Surrogate-model predictions

crystal & theory & remark & work of separation [J/m²] \\
\hline
Pnma CaSnO3(001) on I-42d CuInSe2(110) & estimated r2SCAN+rVV10 & - & 1.17 \\
YSi(010) (Cmcm)/Au(111) (Fm3̄m) interface & estimated r2SCAN+rVV10 & - & 2.53 \\
Nb₅Ge₃(211) (I4/mcm)/PbS(111) (Fm3̄m) interface & estimated r2SCAN+rVV10 & this method failed a lab check: work of separation & 1.41 \\
P6/mmm ZrB2(11-20) on I41md TaAs(001) & estimated r2SCAN+rVV10 & - & 4.99 \\
Nb₃S₄(112̄0) (P6₃/m)/TaP(001) (I4₁md) interface & estimated r2SCAN+rVV10 & - & 2.74 \\
Ta₃AlC₂(0001) (P6₃/mmc)/K₂Pt(110) (Fm3̄m) interface & estimated r2SCAN+rVV10 & this method failed a lab check: work of separation & 2.04 \\
Co(0001) on a Ru-terminated RuSi(111) substrate & estimated r2SCAN+rVV10 & this method has passed no lab check, and failed one on pairs that react & 3.61 \\
Pmmn Cu3Al(100) on P3221 SiO2(01-11) & estimated r2SCAN+rVV10 & this method failed a lab check: work of separation & 1.43 \\
ZrSi(010) (Cmcm)/Ir(100) (Fm3̄m) interface & estimated r2SCAN+rVV10 & - & 6.7 \\
P6/mmm YSi2(10-10) on R-3m Bi(0001) & estimated r2SCAN+rVV10 & - & 0.59 \\
NbAs(001) (I4₁md)/Pt₃Te₄(0001) (R3̄m) interface & estimated r2SCAN+rVV10 & - & 2.41 \\
Cmcm Pd3S(111) on Im-3m Mo(100) & estimated r2SCAN+rVV10 & - & 4.57 \\
HoS(100) (Fm3̄m)/ScPt(110) (Pm3̄m) interface & estimated r2SCAN+rVV10 & - & 1.6 \\
Mo₃Ge(110) (Pm3̄n)/Al(110) (Fm3̄m) interface & estimated r2SCAN+rVV10 & - & 4.68 \\
TmIn₃(110) (Pm3̄m)/MnO(100) (Fm3̄m) interface & estimated r2SCAN+rVV10 & this method failed a lab check: work of separation & 1.22 \\
YGa₂(0001) (P6/mmm)/LaPd₃(110) (Pm3̄m) interface & estimated r2SCAN+rVV10 & - & 3.14 \\